A fitted model's guesses for known or invented materials (not simulated directly):

Crystal  Symmetry  Case  Method  Result
Zr2Mn4Ga3  P-3m1  -  ML-r²SCAN  plasma frequency 2.4 eV
Au  -  Pt in dilute solid solution  ML-r²SCAN  heat of solution from its element 0.0 eV